Source of all values: a machine-learned model estimating the named method's output, not calculations or measurements. Some random noise has been added.

We report the ML-HSE06 pair binding energy (energy of the isolated neutral defects minus that of the neutral pair) for the Al_B substitutional defect directly beside Li substituting for B in zinc-blende BAs as 0.08 eV.
The interstitial trapping energy for an extra B atom between lattice sites attached to a vacancy whose nearest neighbours include two Al in silicon (remark: all defects neutral), according to ML-HSE06, is about 5.6 eV.
ML-r2SCAN+rVV10 relaxed separation energy per unit area for Au(001) on NiGe(011) (MnP structure) with C at a coverage of 1/4 ML where the two meet (remark: this method has passed no lab check, and failed one on pairs that react): 2.4 J/m².
The entry for a single Ba atom replacing B and an extra Mn atom between lattice sites side by side in bulk hexagonal BN records the ML-HSE06 pair binding strength (energy by which the neutral pair lies below its separate neutral constituents) as about 6.10 eV.
In ML-HSE06, the stepwise interstitial binding energy associated with the vacancy-dopant cluster In4V in silicon with a single B interstitial attached (remark: all defects neutral) is about 1.9 eV.
The segregation energy per dopant atom obtained with ML-r2SCAN for the Y3Si5/SiGe(110) heterointerface hosting the Ta interstitial (remark: an idealized interface) is -2.3 eV.
With the ML-HSE06 functional, the complex binding energy (sum of the two neutral formation energies minus that of the neutral pair) for B on the Sn sublattice adjacent to a single O vacancy in litharge-type SnO works out to 1.36 eV.
The predicted complex binding energy (sum of the two neutral formation energies minus that of the neutral pair) for the nearest-neighbour configuration of Si substituting for Mo and one Na atom adsorbed on the sheet in monolayer MoTe2, using ML-HSE06, is 1.6 eV.
For the minimum segregation energy (interface minus semiconductor interior, at the most favourable site) of the Ti interstitial where Er (hcp) meets Si(111) (remark: an idealized interface), ML-r2SCAN yields -0.7 eV.
For S occupying one Si site located at the Si(001)/amorphous Y0.8Al0.2O1.5 boundary (remark: an idealized interface; a learned potential made the glass), we find the ML-r2SCAN dopant segregation energy (best interface site relative to the semiconductor interior, negative if the interface is preferred) to be about -1.21 eV.
We consider C at a site normally held by Ga with one Na atom in an interstitial position as its nearest neighbour in In0.5Ga0.5As, with In and Ga in alternate (001) planes (the real alloy is mostly random), for which the ML-HSE06 neutral-pair binding energy (positive when the pair is more stable than its separate neutral parts) is about 0.2 eV.
The ML-HSE06 number for the neutral complex binding energy of a complex of the Sn-on-Si substitution and N substituting for Ge at nearest-neighbour separation in SiGe is 0.6 eV.
This section concerns the Cr-on-La substitution next to a single Ag interstitial in hexagonal La2O3, whose pair stabilization energy (energy saved by combining two neutral defects into a neutral complex) in ML-HSE06 is 1.7 eV.
Within ML-r2SCAN, the work of adhesion (energy per area to part the interface into relaxed surfaces, leaving the impurity where the energy is lower) for Pd(111) on spinel-type MgAl2O4(001) with 5.4 atoms/nm² of F between them (remark: not checked against measurements) comes to 0.8 J/m².
